Predictions of a model fitted to DFT for possibly hypothetical materials (not first-principles results)

V3Pd22In7 [Cmmm] / ML-DFT-r2SCAN / formation energy: -0.5 eV per atom
AlCuTe₆Y₃Zn [Cm] / ML-DFT-HSE06 / formation energy: -1.1 eV per atom